compound & symmetry & case & method & remark & result \\
\hline
monoclinic PaCrBa$_2$S$_6$ & P2$_1$/c, #14 & niobium atom occupying a protactinium lattice site & ML-HSE06 & further charges may be stable & acceptor level (-/0) above E$_v$ 1.82 eV \\
rhombohedral CdCN$_2$(11$\bar{2}$0) on top of pyrochlore Bi$_2$Ru$_2$O$_7$(100) & - & - & ML-r2SCAN+rVV10 & this method failed a lab check & work of separation per unit area 0.97 J m⁻² \\
hexagonal Rb$_2$Te$_2$ & P6$_3$/mmc, #194 & - & ML-r2SCANh & - & formation energy from the elements -1.03 eV/atom \\
orthorhombic Rh$_2$MoTa$_3$ & Imma, #74 & - & ML-r²SCAN & - & unscreened plasma frequency 4.38 eV \\
orthorhombic Zn$_9$Mg$_2$Ca$_4$O$_{15}$ & P222$_1$, #17 & - & ML-r²SCAN & - & effective mass of a hole (m*$_h$) 2.26 m_e \\
Mg-terminated KMgF$_3$(001)/In(101) interface & - & - & ML-r2SCAN+rVV10 with HSE06 band edges & - & n-type barrier height 4.23 eV \\
amorphous Al–Si–Ta–O (13.3 at.% Al, 11.6 at.% Si, 9.2 at.% Ta and 66 at.% O) & - & - & ML-r²SCAN & a learned potential made the glass & predicted band gap including tail states 3.78 eV \\
In4BiSb2N & P63/mmc & (10-11) surface & ML-PBEsol & - & electron work function 4.39 eV \\
monoclinic HfAlLi$_3$O$_5$ & Cm, #8 & neutral oxygen vacancy, under oxygen-rich conditions & ML-r²SCAN & - & E$_{form}$ 7.12 eV \\
Fm-3m Ir(111) on I41/a BaWO4(001) & - & - & ML-r2SCAN+rVV10 & this method failed a lab check & work of separation per unit area 0.84 J m⁻² \\
TlPbIrCl6 & P312 & - & ML-r2SCAN+rVV10 & - & effective mass of electrons 1.80 m_e \\
(010) monoclinic InAgTeO surface & Cc, #9 & from the bulk band edges & ML-r2SCAN+rVV10 & - & VBM depth below vacuum 5.29 eV \\
Pr2GeO5 & Cmc21 & (310) surface & ML-r²SCAN & 4f levels left out & VBM depth below vacuum 5.93 eV \\
Zn(10$\bar{1}$0) contact to 1L SnS & - & - & ML-r2SCAN+rVV10 & - & rigid work of separation 0.52 J m⁻² \\
rhombohedral Co$_6$NbTa$_6$ & R$\bar{3}$m, #166 & - & ML-r²SCAN & - & B$_0$ 223 GPa \\
amorphous SiNOH (atomic ratio Si:N:O:H = 21:15:10:54, density 2.019 g/cm³) & - & - & ML-r2SCAN+rVV10 & a learned potential made the glass & Young modulus 55 GPa \\
trigonal Na$_2$PdO$_6$H$_6$ & P$\bar{3}$, #147 & - & ML-r2SCAN+rVV10 & - & effective mass of a hole (m*$_h$) 4.4 m_e \\
tetragonal CuPdSc & I4mm, #107 & - & ML-r²SCAN & - & unscreened plasma frequency 4.68 eV \\
monoclinic Co$_6$Mg$_3$Te$_8$Br$_5$Cl$_3$ & Pm, #6 & - & ML-r2SCAN+rVV10 & - & formation energy from the elements -0.72 eV/atom \\
rhombohedral BaRb$_4$Sb$_2$ & R$\bar{3}$m, #166 & - & ML-r2SCAN+rVV10 & - & predicted electronic band gap 0.84 eV \\
triclinic C$_{34}$H$_{22}$N$_4$O$_8$ & P$\bar{1}$, #2 & - & ML-r2SCAN+rVV10 & - & effective mass of a hole (m*$_h$) 8.5 m_e \\
amorphous Si–Al–O–N (33.6 at.% Si, 2.5 at.% Al, 49.8 at.% O and 14.1 at.% N) & - & - & ML-r2SCAN with HSE06's shift & a learned potential made the glass; this method failed a lab check & predicted Tauc optical gap 5.84 eV \\
amorphous Si–Y–O–N (33 at.% Si, 5.4 at.% Y, 37 at.% O and 24.7 at.% N) & - & - & ML-r²SCAN & a learned potential made the glass & ΔE$_{form}$ -2.20 eV/atom \\
orthorhombic PtSi(100) on top of LaSbSe$_2$(001) (Pnma) & - & - & ML-r2SCAN+rVV10 & this method failed a lab check & work of separation per unit area 1.23 J m⁻² \\